Values estimated by a neural network for real and hypothetical materials (not simulated directly)

Ca4TiN5 [R-3m] by ML-r²SCAN → bulk modulus 118 GPa